Machine-learning estimates, not calculations

- CdTe(110) on top of BaAgSb(10-10): ML-estimated r2SCAN+rVV10 work of separation 0.7 J/m²